Rough figures, taken from calculations and perturbed at random

approximate HSE06 run on alpha-Al2O3 (space group R-3c), La on Al's site next to Zr on Al's site finished: depth of the +1/0 level below the CBM = 1.94 eV